The numbers that follow are not calculations or measurements: all are machine-learned estimates of what the specified method would give. Some random noise has been added.

Turning to interstitial Ag where YSn3 (relaxed from COD 4343790) meets SiGe(001) (remark: an idealized interface), the surrogate r2SCAN segregation energy (final minus initial energy as the dopant leaves the semiconductor interior for the best interface site) amounts to -2.4 eV.
In this work, the interfacial segregation energy (energy at the preferred interface site, taking the semiconductor interior as zero) for Mg substituting for Si at the junction of Ni2In3 (relaxed from COD 1538148) and Si(001) (remark: an idealized interface) at the surrogate r2SCAN level is -3.0 eV.
The dopant segregation energy (positive if the dopant prefers the semiconductor interior to every interface site) obtained with surrogate r2SCAN for O at an interstitial site at an interface site in the ZrGe/Ge(001) stack (remark: an idealized interface) is about -2.4 eV.
Here the segregation energy (final minus initial energy as the dopant leaves the semiconductor interior for the best interface site) for an interstitial Sc atom at the PtSn4/Si(110) interface (remark: an idealized interface) is given by surrogate r2SCAN as -2.1 eV.
With exchange and correlation described by surrogate r2SCAN, the segregation energy (minimum dopant energy over interface sites minus its energy within the semiconductor) for P on a host lattice site at an interface site in the NbAl3/Si(111) stack (remark: an idealized interface) is -1.22 eV.
Density functional theory with surrogate r2SCAN puts the segregation energy (final minus initial energy as the dopant leaves the semiconductor interior for the best interface site) for one Sn atom in place of a host Si atom at the interface of V3Ge on Si(111) (remark: an idealized interface) at about 0.15 eV.
The surrogate r2SCAN prediction for the interfacial segregation energy of an interstitial Ni atom in the interfacial region of amorphous HfSiO4/Si(001) (remark: an idealized interface; a learned potential made the glass) is 0.0 eV.
Applied to the Sb-on-Ge substitution at the V3Si (A15)/Ge(110) interface (remark: an idealized interface), surrogate r2SCAN gives the minimum segregation energy (interface minus semiconductor interior, at the most favourable site) as about -0.95 eV.
Surrogate r2SCAN segregation energy (negative when the best interface site is more stable than a site inside the semiconductor) for the amorphous Ga2O3/Ge(001) heterointerface hosting the Ti_i defect (remark: an idealized interface; a learned potential made the glass): -6.57 eV.
The table lists the surrogate r2SCAN dopant segregation energy for the Ru_i defect placed at the ScIr (relaxed from COD 1537629)-on-Si(110) interface (remark: an idealized interface) as -1.78 eV.
